# Estimates from a network trained on simulations for known or invented materials

* TaMoTe4 [Pm], (10-1) surface: ML-r²SCAN+rVV10 electron work function 4.90 eV
* Ge2Sb2Te5(0001) on top of rhombohedral InSe(0001), lattice match 2: ML-r²SCAN+rVV10 with HSE06 band edges band offset VBM(Ge2Sb2Te5) − VBM(InSe) 0.97 eV
* Ca5Sn2F14 [#21]: ML-r2SCAN meta-GGA effective mass of holes 3.8 m₀
* Y8Ag2Zn [#12], Ag–Y antisite pair, charge: 0: ML-r2SCAN meta-GGA site-exchange energy for two neighboring atoms 1.29 eV
* amorphous Ge24Si23Se29As24: ML-r2SCAN meta-GGA (remark: a learned potential made the glass) ε(0) 13.8
* amorphous Zn31Sn27Zr23In19 oxide: ML-r²SCAN+rVV10 (remark: a learned potential made the glass) Young's modulus of elasticity 116 GPa
* Rb3AsTe3 [C2/c], (010) surface: ML-r²SCAN+rVV10 surface energy σ 0.25 J m-2
* NbNi3/diamond(110) Schottky contact: ML-r²SCAN with HSE06 band edges (remark: this method failed a lab check) Schottky barrier height for electrons 4.38 eV
* Dy2O3(110) on top of AlGaAs2(001) [zincblende (100)]: ML-r²SCAN+rVV10 with HSE06 band edges (remark: 4f levels left out) band offset VBM(Dy2O3) − VBM(AlGaAs2) -3.04 eV
* Rh, Ag in dilute solid solution: ML-r2SCAN meta-GGA ΔH_sol (elemental solute reference) 1.13 eV
* Zn4P6N12S [#217], N on the Zn site (N_Zn): ML-r²SCAN with HSE06 band edges (remark: further charges may be stable) (0/-) level relative to the valence band maximum 2.25 eV
* TaIr3Pd2 [#99]: ML-r2SCAN meta-GGA bulk modulus K 283 GPa
* RhTi on top of amorphous ZrO2, with 2 interfacial O atoms per nm²: ML-r2SCAN meta-GGA (remark: a learned potential made the glass) unrelaxed work of adhesion 3.77 J m-2
* SrMn(CO3)2 [#163]: ML-r²SCAN+U modulus of rigidity 28.4 GPa
* TiRh3 on CdZnTe2(001): ML-r2SCAN meta-GGA interface energy per unit area 0.68 J m-2
* SiO2 [#9], N substitutional on O (N_O): ML-HSE06 hybrid DFT (remark: further charges may be stable) (0/-) level relative to the valence band maximum 3.69 eV
* anti-CdI2-type Nb2C(0001)–Au(001) interface: ML-r²SCAN+rVV10 (remark: this method failed a lab check) ideal work of separation (W_sep) 4.20 J m-2
* Li2AgRh3I12 [#34]: ML-HSE06 hybrid DFT estimated band-gap energy 1.51 eV
* Sc2As4Ir2S9 [#35]: ML-r²SCAN+rVV10 effective mass of holes 0.91 m₀
* SrGaO(AsO3) [Ccc2]: ML-HSE06 hybrid DFT estimated band-gap energy 4.98 eV
* CaY2Hf4PbO14 [P-1], (1-22) surface: ML-r2SCAN meta-GGA surface energy σ 1.16 J m-2
* K2LiGaAs2 [#72]: ML-r²SCAN and r²SCAN+rVV10 total (electronic + ionic) dielectric constant 11.1
* amorphous antimony-tellurium (39 at.% Sb and 61 at.% Te): ML-HSE06 hybrid DFT (remark: a learned potential made the glass) estimated band gap Eg excluding band-tail states 1.18 eV
* CuAlSe2 [#122], missing Se atom (v_Se): ML-HSE06 hybrid DFT (remark: further charges may be stable) (0/-) level relative to the valence band maximum 1.60 eV
* Ti3H [R-3m], (0001) surface: ML-r2SCAN meta-GGA electron work function 4.32 eV
* Hf2ZrNi10Ge6Bi2 [#127], (310) surface plane: ML-r2SCAN meta-GGA electron work function 4.33 eV
* W3Tl on amorphous HfO2 with 2 O/nm² between them: ML-r2SCAN meta-GGA (remark: a learned potential made the glass; this method failed a lab check) effective workfunction Φ_eff 4.31 eV
* crystalline Ru3YN4 on top of amorphous ZrO2: ML-r2SCAN meta-GGA (remark: a learned potential made the glass; this method failed a lab check) effective workfunction Φ_eff 3.92 eV
* NaInSe2(10-11) covered by Hf(10-11): ML-r²SCAN+rVV10 (remark: this method failed a lab check) separation work 2.35 J m-2
* Gd16O21 [#146]: ML-DD-RSH-CAM with spin-orbit coupling estimated band-gap energy 1.59 eV
* Tb3Zn4Te18As11P2 [#15]: ML-r²SCAN+rVV10 modulus of rigidity 17.4 GPa
* ordered Si0.875Sn0.125O2 [#164]: ML-r2SCAN meta-GGA (remark: without LO-TO splitting) highest Γ-point phonon frequency 1234 cm⁻¹